# Values estimated by a neural network

ML-r2SCAN meta-GGA gives Y3NbRu4 (space group I4/mmm) a Poisson ratio of 0.308.
ML-r2SCAN meta-GGA predicts that NaBaGdSe3 (space group Cmcm) has a distance to the next valence band of its spin of 0.019 eV.